Estimated by a model fitted to DFT

| formula | symmetry | system | theory | remark | result |
|---|---|---|---|---|---|
| h-BN | P63/mmc | C on the B sublattice next to an extra Fe atom between lattice sites | estimated HSE06 | - | binding energy (positive if they attract) (C_B(+1) + Fe_i(0) → C_B–Fe_i(+1)) 0.77 eV |
| Hf0.5Zr0.5O2 in hafnia's polar orthorhombic form, with Hf and Zr in alternate (001) planes | - | substitutional Na on the Zr sublattice beside Mg replacing a Hf atom | estimated HSE06 | - | reaction energy gain for Mg_Hf(0) + Na_Zr(-1) → Mg_Hf–Na_Zr(-1) 1.41 eV |
| SiC | - | Ni interstitial [+1], 4H | ML-estimated r2SCAN | - | migration enthalpy 1.61 eV |
| β-Si3N4 | - | Zn_Si-Zr_Si complex | surrogate HSE06 | shallow levels aren't counted | -2/-3 thermodynamic level below the CBM 0.19 eV |
| cubic GaAs | - | one Sn atom in place of a host Ga atom as a nearest neighbour of the Sb-on-Ga substitution | ML-estimated HSE06 | shallow levels aren't counted | ε(+2/+1) − E_V 1.28 eV |
| monoclinic ZrO2 | P21/c | nearest-neighbour pair of the Al_Zr substitutional defect and Fe substituting for Zr | surrogate HSE06 | - | binding energy (positive if they attract) (Fermi level at the host's own trapped hole's level) 0.36 eV |
| wurtzite AlN | - | Fe_Al-Ga_N complex | ML-estimated HSE06 | shallow levels aren't counted | thermodynamic charge transition level (+1/0) from the valence band 2.52 eV |
| bulk 2H-WSe2 | - | nearest-neighbor pair of an extra, interstitial carbon atom and a V_Se vacancy | ML-HSE06 | shallow levels aren't counted | +2/+1 level, VBM-referenced 0.07 eV |
| polar orthorhombic HfO2 | Pca21 | substitutional Br on the O sublattice beside B replacing a Hf atom | surrogate HSE06 | - | equilibrium binding energy at the conduction band's bottom 1.24 eV |
| α-Al2O3 | R-3c | first-neighbour pair formed by a single Na atom replacing Al and a vacant O site | ML-HSE06 | - | association energy for Na_Al(-1) + v_O(+2) → Na_Al–v_O(+1) 2.4 eV |
| Si-I | - | nearest-neighbor pair of germanium replacing a silicon atom and an As_Si substitution | ML-predicted HSE06 | - | equilibrium binding energy at mid-gap -0.01 eV |
| diamond-cubic Ge | Fd-3m | zinc in place of one germanium atom paired with a nickel atom at an interstitial site | surrogate HSE06 | - | binding energy (positive if they attract) (between neutral defects) 0.74 eV |